Surrogate-model predictions

Q: What does ML-predicted DFT-HSE06 give for the fluorine-phosphorus pair (FSi–PSi) in 4H-SiC [P6_3mc]?
A: The association energy for neutral pair from neutral constituents (> 0 is attractive) is 2.15 eV.